formula; symmetry; system; method; remark; result
amorphous In43Hf41Ga16 oxide; -; -; ML-r2SCAN+rVV10; a learned potential made the glass; E 122 GPa
Pb₀.₅Sr₀.₅ZrO₃/BiInO₃ (substrate: LaScO₃(001)); -; -; an ML model of a dielectric-dependent hybrid + SOC; this method failed a lab check; valence band offset Ev(first layer) − Ev(second layer) 0.06 eV
NiCdP₂ (nickel cadmium phosphide); I4̄2m; -; ML-r²SCAN; -; K0 98 GPa
intermetallic La₃NiSn₂ (310); Pnma; -; ML-r²SCAN; -; work function Φ 3.22 eV
amorphous B₄N₁₃Si₈₃ (2.483 g/cm3); -; -; ML-r2SCAN+rVV10; a learned potential made the glass; E 132 GPa
Zr₂Rh/AlN (101̄0); -; -; ML-r2SCAN with HSE06 band edges; this method failed a lab check; ΦBn 2.62 eV
amorphous C25Si54H21 at 1.793 g/cm³; -; -; ML-r2SCAN+rVV10; a learned potential made the glass; E_form 0.26 eV per atom
CaTiN2; P4/mmm; -; ML-r²SCAN; -; K0 171 GPa
intermetallic Ni₂Al; P6₃/mmc; neutral Ni vacancy, in the nickel-rich limit; ML-r²SCAN; -; formation enthalpy 1.06 eV
La2BeO4; P42/ncm; -; ML-r2SCAN+U; -; electron band mass 0.89 m0
TiC/diamond (111); -; -; ML-r²SCAN; -; γ_int 2.84 J/m^2
C13H10BrNO; P-1; -; ML-r2SCAN+rVV10; -; modulus of rigidity (G) 5.2 GPa
Ca₆Cu₅PS₇ (101̄2); P6₃/mmc; -; ML-r²SCAN; -; E_surf 0.80 J/m^2
C9H15N9OZn; Cc; -; ML-r2SCAN+rVV10; -; modulus of rigidity (G) 6.1 GPa
Ti (0001)/CaTiO₃ (001); -; -; ML-r2SCAN+rVV10; this method failed a lab check; W_sep 2.82 J/m^2
Sc₃BSnSe₇; P1̄; -; ML-r2SCAN+rVV10; -; isotope-pure κph at T = 300 K, averaged over directions (BTE, r2SCAN) 1.05 W/(m K)